Estimates, from a fitted model

For each compound: ML-estimated forbidden gap [eV]; ML-estimated enthalpy of formation from the elements [eV/at.]; ML-estimated θ_D [kelvins]; ML-estimated melting point [K]; ML-estimated polycrystalline shear modulus [GPa]
Bi0.95Sb0.05SeI 1.32 -0.35 127 810 11.0
Ga0.96In0.04Sb 0.66 -0.21 266 930 32.4
PbV2CoO7 1.71 -1.99 323 1200 32.1
K3Ce0.9La0.1P2O8 3.99 -2.94 410 1500 33.2
HfP0.1Nb2.9O6 0.98 -2.90 446 2200 81
GeBi2O4 2.76 -1.45 258 1200 34.8
Cs0.7K0.3Na2Sb (Fm-3m) 0.87 -0.54 175 890 9.7
Gd0.25Eu0.75V2BiO8 2.67 -2.56 339 1500 39.4
Bi8SbAu0.99Ni0.01Br9 (P21/c) 0.99 -0.49 121 590 8.9
KSb0.06Bi0.94Se2 0.91 -0.77 191 1100 19.3
Ba5Ga12B4Se29 2.76 -1.03 216 1200 19.6
Nd2.85B0.15GaO6 (Cmc21) 5.05 -3.38 395 2100 55
VZrN3 1.49 -1.21 520 2000 78
Ba1.724H2.447Cl0.25Br0.75 3.15 -1.25 228 1100 18.5
Ag2Ga2Bi2S3Cl8 2.30 -0.91 174 670 10.7
Sr2GeS4 3.11 -1.64 255 1500 18.7
Ba5Li2Mo3O15 2.94 -2.74 380 1700 54
In0.1Al1.9Ag2Bi2S3Cl8 (P-62c) 2.17 -1.07 172 670 10.1
YbGaO3 (P63cm) 3.86 -3.04 471 2200 78
Cu2CdGeS0.8Te0.2Se3 1.43 -0.41 237 1100 22.9
Rb2NiS2 1.91 -1.01 187 1100 10.3
In2Se2.51Te0.49 1.53 -0.59 165 1100 12.4
SnZr0.67Ti0.33Se3 0.82 -1.01 197 1200 18.6
K0.45RbTl0.45Cl3 3.14 -1.71 150 760 7.1